## 81.7SiO₂-9.5Al₂O₃-8.9Y₂O₃ glass (mol%)
ML-r2SCAN results
remark: a learned potential made the glass
formation energy: -3.07 eV/atom

## 77SiO₂-8Ta₂O₅-6.9Y₂O₃-8TiO₂ glass (mol%)
ML-r2SCAN results
remark: a learned potential made the glass
formation energy: -3.03 eV/atom

## Ga₂₆S₃₄Ge₄₀ glass
ML-r²SCAN+D3 results
remark: a learned potential made the glass
formation energy: -0.30 eV/atom

## Si₀.₆₇Mg₀.₁₂Y₀.₁₂Ti₀.₀₉O₁.₆₈₇N₀.₀₈₉ glass
ML-r2SCAN results
remark: a learned potential made the glass
formation energy: -2.93 eV/atom

## Si₁₃As₂₀Te₆₀Se₇ glass
ML-r²SCAN+D3 results
remark: a learned potential made the glass
formation energy: 0.05 eV/atom

## Ge₃₀Ga₁₉S₃₆Te₁₅ glass
ML-r²SCAN+D3 results
remark: a learned potential made the glass
formation energy: -0.28 eV/atom

## 76.5SiO₂-19.8Y₂O₃-3.7Ta₂O₅ glass (mol%)
ML-r2SCAN results
remark: a learned potential made the glass
formation energy: -3.19 eV/atom

## 80.2SiO₂-10.2Ta₂O₅-9.6Al₂O₃ glass (mol%)
ML-r2SCAN results
remark: a learned potential made the glass
formation energy: -2.94 eV/atom

## 64.7SiO₂-17.6La₂O₃-17.6SrO glass (mol%)
ML-r2SCAN results
remark: a learned potential made the glass
formation energy: -3.27 eV/atom

## Ga₃₂Si₂₃Sb₈Se₂₃Te₁₄ glass
ML-r²SCAN+D3 results
remark: a learned potential made the glass
formation energy: -0.24 eV/atom

## amorphous Si77Ti23 oxide
ML-r2SCAN results
remark: a learned potential made the glass
formation energy: -2.94 eV/atom

## 34.2Al₂O₃-30.7La₂O₃-24.6SiO₂-10.5Sc₂O₃ glass (mol%)
ML-r2SCAN results
remark: a learned potential made the glass
formation energy: -3.41 eV/atom